Output of a DFT surrogate for real and hypothetical materials

formula & theory & density [g/cm³] \\
\hline
a-Ti0.75Sc0.17Si0.08O1.915 & an ML model of a learned potential & 4.1 \\